Estimates for ideal, clean interfaces

According to surrogate r2SCAN+rVV10, P6/mmm TaB2(0001) on C2/m TaSb2(10-1) has an ideal work of separation (W_sep) of 2.7 J/m².

According to surrogate r2SCAN+rVV10, the TaNi3(001)/Sn(100) interface has an ideal work of separation (W_sep) of 2.89 J/m².

At the surrogate r2SCAN+rVV10 level, the MgAu(100)/CdP2(010) interface (remark: this method failed a lab check: work of separation) shows an ideal work of separation (W_sep) of 1.23 J/m².

According to surrogate r2SCAN+rVV10, P63/mmc Pt2Si3(0001) on I-42d CaGeN2(110) (remark: this method failed a lab check: work of separation) has an ideal work of separation (W_sep) of 2.45 J/m².

According to surrogate r2SCAN+rVV10, the tetragonal MoO2(100)/TiSi(210) interface has an ideal work of separation (W_sep) of 1.9 J/m².

At the surrogate r2SCAN+rVV10 level, Ce(111) on VSi-ended V3Si(001) (A15 structure) (remark: this method has passed no lab check, and failed one on pairs that react) shows a separation work of 3.2 J/m².

According to surrogate r2SCAN+rVV10, the LaSn3(111)/FeNi3(100) interface has an ideal work of separation (W_sep) of 3 J/m².

At the surrogate r2SCAN+rVV10 level, the ErMg(111)/CaCN2(01-12) interface (remark: this method failed a lab check: work of separation) shows an ideal work of separation (W_sep) of 1.03 J/m².

At the surrogate r2SCAN+rVV10 level, the Ta5Ge3(110)/TiGa3(101) interface shows an ideal work of separation (W_sep) of 3.98 J/m².

At the surrogate r2SCAN+rVV10 level, Fm-3m LaSe(100) on I4/mcm Zr2Si(001) shows an ideal work of separation (W_sep) of 1.76 J/m².

At the surrogate r2SCAN+rVV10 level, CuAu(101) on an Al-terminated 211 MAX-type V2AlC(0001) substrate (remark: this method has passed no lab check, and failed one on pairs that react) shows a separation work of 3.22 J/m².

At the surrogate r2SCAN+rVV10 level, R-3m KLaTe2(10-14) on Fm-3m NaBr(100) shows an ideal work of separation (W_sep) of 0.25 J/m².

At the surrogate r2SCAN+rVV10 level, the B6As(01-12)/hexagonal MoTe2(0001) interface shows an ideal work of separation (W_sep) of 0.49 J/m².

According to surrogate r2SCAN+rVV10, the Ta5B6(010)/PdSb2(100) interface has an ideal work of separation (W_sep) of 2.55 J/m².

At the surrogate r2SCAN+rVV10 level, the ScSi(001)/Bi2SiO5(100) interface (remark: this method failed a lab check: work of separation) shows an ideal work of separation (W_sep) of 2.64 J/m².

At the surrogate r2SCAN+rVV10 level, Pnma Ru2Si(010) on Fd-3m C(110) (remark: this method failed a lab check: work of separation) shows an ideal work of separation (W_sep) of 4.46 J/m².

According to surrogate r2SCAN+rVV10, V(110) on a rock salt-type TiC(110) substrate (remark: this method has passed no lab check, and failed one on pairs that react) has a separation work of 5.69 J/m².

At the surrogate r2SCAN+rVV10 level, the BiGaO3(100)/rhombohedral Ga2O3(10-11) interface shows an ideal work of separation (W_sep) of 1.93 J/m².

According to surrogate r2SCAN+rVV10, Fm-3m Cu(100) on P63/mmc BaAgP(10-10) (remark: this method failed a lab check: work of separation) has an ideal work of separation (W_sep) of 1.26 J/m².

At the surrogate r2SCAN+rVV10 level, the TbZn(100)/ScSi(111) interface shows an ideal work of separation (W_sep) of 2.42 J/m².

At the surrogate r2SCAN+rVV10 level, R-3m KYS2(0001) on C2/c PrNbO4(22-1) shows an ideal work of separation (W_sep) of 0.28 J/m².

According to surrogate r2SCAN+rVV10, the Ti(0001)/AgScSe2(10-10) interface (remark: this method failed a lab check: work of separation) has an ideal work of separation (W_sep) of 2.67 J/m².

According to surrogate r2SCAN+rVV10, the HoHg(100)/AlAs(110) interface (remark: this method failed a lab check: work of separation) has an ideal work of separation (W_sep) of 2.14 J/m².

According to surrogate r2SCAN+rVV10, the tetragonal GeO2(110)/Ba2In2O5(100) interface has an ideal work of separation (W_sep) of 2.19 J/m².